Estimates for ideal, clean interfaces

Crystal; Method; Remark; Result
Cs₂TeBr₆(100) [Fm-3m] grown on PdS₂(001) [Pbca]; ML-r²SCAN+rVV10; -; work of interfacial separation 0.19 J/m2
Pt(100) [Fm-3m] grown on AgCd₂GaS₄(010) [Pmn2₁]; ML-r²SCAN+rVV10; this method failed a lab check: work of separation; work of interfacial separation 1.9 J/m2
Fe₄N(100) [Pm-3m] grown on SnSb₂Te₄(0001) [R-3m]; ML-r²SCAN+rVV10; this method failed a lab check: work of separation; work of interfacial separation 1.88 J/m2
Sr₂NBr(10-14) [R-3m] grown on KMgF₃(110) [Pm-3m]; ML-r²SCAN+rVV10; -; work of interfacial separation 0.57 J/m2
Pm-3n Cr3Si(111) on Pm-3m TmIn3(100); ML-r²SCAN+rVV10; -; work of interfacial separation 3.15 J/m2
Nb₃S₄(11-20) [P6₃/m] grown on ZrC(100) [Fm-3m]; ML-r²SCAN+rVV10; -; work of interfacial separation 1.3 J/m2
P63/mmc Ti2AlN(0001) on Fm-3m TiN(100); ML-r²SCAN+rVV10; -; work of interfacial separation 3.23 J/m2
ZnIn₂Te₄(100) [I-4] grown on PbZrO₃(001) [Pbam]; ML-r²SCAN+rVV10; -; work of interfacial separation 0.42 J/m2
MoO₂(10-1) [P2₁/c] grown on YMg(111) [Pm-3m]; ML-r²SCAN+rVV10; -; work of interfacial separation 3.67 J/m2
TiSe(10-10) [P6₃/mmc] grown on Nb₃Sn(110) [Pm-3n]; ML-r²SCAN+rVV10; -; work of interfacial separation 2.79 J/m2
Nb₅N₆(0001) [P6₃/mcm] grown on MgS(100) [Fm-3m]; ML-r²SCAN+rVV10; this method failed a lab check: work of separation; work of interfacial separation 1.31 J/m2
P-6m2 NbN(10-11) on Pnma CaZrO3(001); ML-r²SCAN+rVV10; this method failed a lab check: work of separation; work of interfacial separation 2.23 J/m2
Ca₂Ga₂O₅(010) [Ima2] grown on YAlO₃(001) [Pnma]; ML-r²SCAN+rVV10; -; work of interfacial separation 2.88 J/m2
I4/mcm CuAl2(110) on I4/mmm NbPd3(112); ML-r²SCAN+rVV10; -; work of interfacial separation 3.72 J/m2
P21/c Sr2B2O5(101) on Cmc21 Si2N2O(110); ML-r²SCAN+rVV10; -; work of interfacial separation 1.73 J/m2
SrAgP(10-12) [P6₃/mmc] grown on AlTaO₄(001) [Pbcn]; ML-r²SCAN+rVV10; -; work of interfacial separation 1.2 J/m2
P63/mmc Zr3Al3C5(0001) on P-3m1 CaMg2Sb2(0001); ML-r²SCAN+rVV10; this method failed a lab check: work of separation; work of interfacial separation 1.06 J/m2
MoSi₂(101) [I4/mmm] grown on Zr₂Si(211) [I4/mcm]; ML-r²SCAN+rVV10; -; work of interfacial separation 3.66 J/m2
Nb₃Se₄(10-10) [P6₃/m] grown on BeS(110) [F-43m]; ML-r²SCAN+rVV10; this method failed a lab check: work of separation; work of interfacial separation 1.14 J/m2
Al(111)/SiO₂(110) (rutile type) interface; ML-r²SCAN+rVV10; this method failed a lab check: a work of adhesion's change between two substrates; work of separation (WoS) 0.82 J/m2
Rh(111) on B2O3(01−11) (trigonal boria structure); ML-r²SCAN+rVV10; this method failed a lab check: a work of adhesion's change between two substrates; work of separation (WoS) 0.48 J/m2
Ge(100) [Fd-3m] grown on ZnCr₂O₄(110) [Fd-3m]; ML-r²SCAN+rVV10; -; work of interfacial separation 1.5 J/m2
Tl(0001)/rock salt-type SrO(001) interface; ML-r²SCAN+rVV10; this method failed a lab check: a work of adhesion's change between two substrates; work of separation (WoS) 0.56 J/m2
NiBr₂(0001) [R-3m] grown on Ag₂O₃(010) [Fdd2]; ML-r²SCAN+rVV10; -; work of interfacial separation 0.41 J/m2
ThNi₂(10-10) [P6/mmm] grown on Ir(100) [Fm-3m]; ML-r²SCAN+rVV10; -; work of interfacial separation 5.17 J/m2
Pmn21 Cu2CdSiS4(110) on I4/mcm RbN3(101); ML-r²SCAN+rVV10; -; work of interfacial separation 0.59 J/m2
Cr₃Si(100) [Pm-3n] grown on TaN(100) [Fm-3m]; ML-r²SCAN+rVV10; -; work of interfacial separation 4.35 J/m2
TiSi(001) [Pnma] grown on Y₄C₅(010) [Pbam]; ML-r²SCAN+rVV10; -; work of interfacial separation 3.87 J/m2
ErMg(111) [Pm-3m] grown on Zr₂Ni(110) [I4/mcm]; ML-r²SCAN+rVV10; -; work of interfacial separation 3.46 J/m2
Pm-3m NdB6(111) on R-3m Th3N4(0001); ML-r²SCAN+rVV10; this method failed a lab check: work of separation; work of interfacial separation 1.46 J/m2
ZrSe₃(001) [P2₁/m] grown on ZnS(110) [F-43m]; ML-r²SCAN+rVV10; -; work of interfacial separation 0.34 J/m2
R-3m CuFeO2(01-12) on P4/nmm BiOI(001); ML-r²SCAN+rVV10; -; work of interfacial separation 0.29 J/m2